Neural-network predictions.

At the ML-r2SCAN meta-GGA level, CaMnBeP2 [P21/c] shows a K_0 of 70 GPa. At the ML-HSE06 hybrid DFT level, Na2Zn5S6 (sodium zinc sulfide) [P-4m2] shows an electronic dielectric constant of 4.7. At the ML-r2SCAN meta-GGA level, Cu2WO6 [P321] shows a K_0 of 170 GPa. According to ML-r2SCAN meta-GGA, Ba2Zn2Ge [C2/m] has a formation enthalpy of -0.4 eV/atom. At the ML-r²SCAN with HSE06 band edges level, a Pb-for-Cd substitution (PbCd) in CdThTeO6 [P-31c] (under the most favorable growth conditions for the defect) (remark: further charges may be stable) shows a defect formation energy at mid-gap of 0.2 eV. At the ML-r2SCAN meta-GGA level, amorphous Si0.82Ta0.09Y0.09O1.33N0.44 (remark: a learned potential made the glass) shows a ΔE_f of -2.4 eV/atom. At the ML-r2SCAN meta-GGA level, amorphous Zn33Ca42Zr25 (remark: a learned potential made the glass) shows a density of 3.5 g/cm³. According to ML-r²SCAN+rVV10, amorphous Se63As27Sc10 (remark: a learned potential made the glass) has an energy of formation of -0.3 eV/atom.